Surrogate-model predictions

HfTe₃(001) deposited on LaCuOSe(100)
functional: surrogate r²SCAN+rVV10
remark: this method failed a lab check: work of separation
ideal work of separation (W_sep): 0.54 J/m2

Ta₂C(0001) deposited on Bi(0001)
functional: surrogate r²SCAN+rVV10
ideal work of separation (W_sep): 1.58 J/m2

CuAu(101) on LaInO3(001) (orthorhombic perovskite structure)
functional: surrogate r²SCAN+rVV10
remark: this method failed a lab check: a work of adhesion's change between two substrates
separation work: 1.12 J/m2

Bi₂O₂Te(101) deposited on AlN(101̄0)
functional: surrogate r²SCAN+rVV10
ideal work of separation (W_sep): 1.2 J/m2

P42/mnm ZnF2(100) on P3221 SiO2(10-10)
functional: surrogate r²SCAN+rVV10
ideal work of separation (W_sep): 2.61 J/m2

BaF₂(110) deposited on InS(010)
functional: surrogate r²SCAN+rVV10
ideal work of separation (W_sep): 0.49 J/m2

Cu(100) deposited on CoAl(110)
functional: surrogate r²SCAN+rVV10
ideal work of separation (W_sep): 3.55 J/m2

K₂S(111) deposited on cubic LaAlO₃(110)
functional: surrogate r²SCAN+rVV10
ideal work of separation (W_sep): 0.37 J/m2

ErAs(100) deposited on VB₂(101̄1)
functional: surrogate r²SCAN+rVV10
ideal work of separation (W_sep): 1.84 J/m2

Al(111) deposited on Y₆WO₁₂(101̄1)
functional: surrogate r²SCAN+rVV10
remark: this method failed a lab check: work of separation
ideal work of separation (W_sep): 1.59 J/m2

ScAl₃(100) deposited on SiS₂(110)
functional: surrogate r²SCAN+rVV10
remark: this method failed a lab check: work of separation
ideal work of separation (W_sep): 0.47 J/m2

MgS(100) deposited on BaHfN₂(001)
functional: surrogate r²SCAN+rVV10
ideal work of separation (W_sep): 0.6 J/m2

Ta₃AlC₂(0001) deposited on CeO₂(110)
functional: surrogate r²SCAN+rVV10
remark: this method failed a lab check: work of separation
ideal work of separation (W_sep): 2.88 J/m2

P6/mmm TaB2(0001) on I-42d CuGaS2(101)
functional: surrogate r²SCAN+rVV10
remark: this method failed a lab check: work of separation
ideal work of separation (W_sep): 2.65 J/m2

NdHg(100) deposited on GaP(110)
functional: surrogate r²SCAN+rVV10
remark: this method failed a lab check: work of separation
ideal work of separation (W_sep): 2.2 J/m2

KTaO₃(110) deposited on Ga₂Se₃(010)
functional: surrogate r²SCAN+rVV10
ideal work of separation (W_sep): 0.98 J/m2

WC(101̄0) deposited on Ti₃B₄(001)
functional: surrogate r²SCAN+rVV10
ideal work of separation (W_sep): 4.56 J/m2

AgGaTe₂(110) deposited on RbHoS₂(101̄4)
functional: surrogate r²SCAN+rVV10
ideal work of separation (W_sep): 0.43 J/m2

In(101) deposited on LaSn₃(100)
functional: surrogate r²SCAN+rVV10
ideal work of separation (W_sep): 1.25 J/m2

RuAl(100) deposited on Hf₂Ge(211)
functional: surrogate r²SCAN+rVV10
ideal work of separation (W_sep): 5.4 J/m2

ZnTe(100) deposited on YNiSb(100)
functional: surrogate r²SCAN+rVV10
ideal work of separation (W_sep): 1.42 J/m2

CaAg(001) deposited on HoS(100)
functional: surrogate r²SCAN+rVV10
ideal work of separation (W_sep): 1.17 J/m2

As(0001) deposited on TaSi₂(101̄0)
functional: surrogate r²SCAN+rVV10
ideal work of separation (W_sep): 1.46 J/m2

Nb(110) bonded to C-terminated WC(0001)
functional: surrogate r²SCAN+rVV10
remark: this method has passed no lab check, and failed one on pairs that react
separation work: 7.92 J/m2